# Estimates from a network trained on simulations

When YBO2Te (Cmc21) is calculated with ML-r²SCAN, the max. coupling kt² is 0.0 %.